# Predictions of a model fitted to DFT for possibly hypothetical materials (not first-principles results)

Calculations on a neutral vacancy in Mg (space group R-3m, rhombohedral) (Mg-rich growth conditions) with ML-r2SCAN+rVV10 yield a defect formation energy of 0.93 eV.